Estimates, from a fitted model

# ML-estimated mean atomic volume [Å³]; ML-estimated heat of formation [eV/atom]
U2Ga17: 18.46 -0.24
NaNpSeO5 [P-1]: 15.12 -2.2
U4H10N2O [P2_1/c]: 10.27 -0.9
ThBr2O7: 15.76 -1.0
NaNpK2SO7: 15.10 -2.4
PuPt: 22.0 -1.0
CuUB5O11F: 10.81 -2.7
NpSi3 (neptunium silicide): 16.69 -0.40
Rb2PoBr6: 35.8 -1.2
USnSe (uranium tin selenide): 24.7 -1.0
U-In-Pd-Rh compound UIn0.6Pd0.4Rh: 19.94 -0.61
ThBr3O8: 16.48 -0.8
Rb2U4S7O34: 14.82 -2.2
ThH2P2GeO8: 12.83 -2.4
Th-Ni compound Th2Ni: 25.1 -0.32
Sr2CoPaO6: 13.61 -3.0
NpH8Bi4P2O3: 15.73 -0.62
DyTh2Tl20: 27.4 -0.13
Np-Cu-Pd compound NpCu4Pd8: 14.60 -0.24
H3O17SiU3V3: 13.20 -2.7
SSnU: 23.0 -1.2
H3O35U7V5: 15.09 -2.7